These calculated values have been blurred a little, so none is exact.

Turning to Si0.5Ge0.5 on (001) Si with P substitution for either Ge or Si at the interface (1.69×10¹⁴ cm⁻²) (remark: the alloy is an ordered stand-in), the approximate DFT-r2SCAN E_rel (Ge site, Si0.5Ge0.5 interior, main interface site = 0) amounts to 0.12 eV.
At the approximate DFT-r2SCAN level, the relative energy when substituting for Ge in the first Si0.25Ge0.75 atomic layer (main interface site = 0) for Ge on (001)-oriented Si0.25Ge0.75 with Al occupying Ge or Si lattice sites at the interface (1.59×10¹⁴ cm⁻²) (remark: the alloy is an ordered stand-in) is 0.1 eV.
The approximate DFT-r2SCAN functional places the energy change on moving the impurity from the main interface site to the P site in the 7th atomic layer of In0.5Ga0.5P for the In0.5Al0.5P/In0.5Ga0.5P(001) heterojunction with an interfacial As_P defect (1.55×10¹⁴ cm⁻²) at 0.0 eV.
The approximate DFT-HSE06 relative energy when substituting for Si in the bulk-like region of Si (main interface site = 0) for the Ge/Si(110) heterojunction with Sn on an interfacial Ge or Si site (1.59×10¹⁴ cm⁻²) is about 0.0 eV.
Here the relative energy when substituting for Si in the first Si0.75Ge0.25 atomic layer (main interface site = 0) for Bi in place of Ge or Si at the interface of Si0.75Ge0.25 on Si(001) (1.69×10¹⁴ per cm²) (remark: the alloy is an ordered stand-in) is given by approximate DFT-r2SCAN as 0.1 eV.
For reference, the approximate DFT-HSE06 relative energy when substituting for Ge in the bulk-like region of Ge (main interface site = 0) for GaAs on Ge(001) with S incorporated on Ge sites at the interface (1.55×10¹⁴ cm⁻²) is 0.71 eV.
With the approximate DFT-r2SCAN functional, the energy at the N site in the second atomic layer of GaN relative to the main interface site for the Al0.25Ga0.75N/GaN(0001) heterojunction with an interfacial Sb_N defect (2.85×10¹⁴ cm⁻²) works out to 0.0 eV.
The short answer is that the approximate DFT-r2SCAN E_rel (Al site, AlN interior, main interface site = 0) for Cd in place of Al or Ga at the interface of AlN on GaN(0001) (2.85×10¹⁴ per cm²) is about 0.14 eV.
We consider Fe replacing Al, Ga or In at the interface of In0.5Al0.5As grown on (001) In0.5Ga0.5As (1.44×10¹⁴ cm⁻²), for which the approximate DFT-HSE06 E_rel (Ga site, In0.5Ga0.5As interior, main interface site = 0) is about 0.0 eV.
Our approximate DFT-r2SCAN estimate of the E_rel (As site, GaAs interior, main interface site = 0) for the AlAs/GaAs(001) heterojunction with an interfacial Bi_As defect (1.56×10¹⁴ cm⁻²) is 0.0 eV.
For the Ge/Si(110) heterojunction with Zn on an interfacial Ge or Si site (1.59×10¹⁴ cm⁻²), we find the approximate DFT-r2SCAN energy on the substitutional site in the fifth atomic layer of Si relative to the main interface site to be 0.81 eV.
The approximate DFT-HSE06 result for the relative energy when substituting for Si in the bulk-like region of Si (main interface site = 0) of Si0.5Ge0.5 on (110) Si with B substitution for either Ge or Si at the interface (1.19×10¹⁴ cm⁻²) (remark: the alloy is an ordered stand-in) is about 0.26 eV.
As for B replacing Al, Ga or In at the interface of In0.5Al0.5As grown on (001) In0.5Ga0.5As (1.44×10¹⁴ cm⁻²), the E_rel (Ga site, In0.5Ga0.5As interior, main interface site = 0) with approximate DFT-HSE06 comes out at about 0.0 eV.
If you need the energy at the As site in the second atomic layer of In0.5Al0.5As relative to the main interface site for N in place of As at the interface of In0.5Al0.5As on In0.5Ga0.5As(001) (1.44×10¹⁴ per cm²), approximate DFT-r2SCAN gives about -0.03 eV.
